# Output of a DFT surrogate for materials that may not exist (not first-principles results)

Q: What does ML-r2SCAN+rVV10 give for CoNi<sub>2</sub>PZr (space group Pmma)?
A: The absolute spin polarisation at the Fermi level is 1.2 %.

Task: estimate the ML-r2SCAN+rVV10 result for In(101)/delafossite-type PdCoO<sub>2</sub>(01−11).
Answer: vertical distance across the interface 1.63 Å

Q: What does ML-r2SCAN give for Cu<sub>3</sub>LuO<sub>6</sub>Pb<sub>2</sub> (space group P4/mmm)?
A: The v<sub>m</sub> is 2.22 km s⁻¹.

Q: What does ML-r2SCAN+U shifted to the HSE06 gap give for V5Ga3Rh2O15 (space group P-1)?
A: The index of refraction n for 589 nm light is 2.52.

Task: estimate the ML-r2SCAN result for Y2PtZn16 (space group R3m).
Answer: interband imaginary permittivity ε″ at 0.5 eV 137

Task: estimate the ML-r2SCAN+rVV10 shifted to the HSE06 gap result for K<sub>2</sub>SeTe<sub>2</sub>V (space group P-1).
Answer: Δn (long-wavelength limit) 0.42

Task: estimate the ML-r2SCAN result for CoGe<sub>4</sub>MnSc<sub>2</sub>Zr<sub>2</sub> (space group C2/m).
Answer: C33 231 GPa

Task: estimate the ML-r2SCAN result for Ru<sub>2</sub>Sc<sub>7</sub>Sn<sub>3</sub> (space group I4/mmm).
Answer: luminous transmittance of a 10 nm thick film 24.3 %

Q: What does ML-r2SCAN+rVV10 give for Ca<sub>2</sub>Ir (space group P2<sub>1</sub>/c)?
A: The λ at the reflectance dip is 473 nm.

Q: What does ML-r2SCAN give for Au<sub>2</sub>LaO<sub>16</sub>Se<sub>4</sub> (space group C2/m)?
A: The estimated volume deformation potential of the band gap a<sub>V</sub> is -0.51 eV.

Task: estimate the ML-r2SCAN result for AlLa<sub>6</sub>Nb<sub>3</sub>Si<sub>2</sub> (space group Cmce).
Answer: N(E<sub>F</sub>) 0.88 per eV per atom

Task: estimate the ML-r2SCAN result for RuBS3 (space group Cc).
Answer: max. energy harvesting FoM 1.03 GPa